{"formula": "K2TlMoF6", "sg": "No. 225", "xc": "ML-r2SCAN+U", "electron density of states mass [m_e]": 0.87}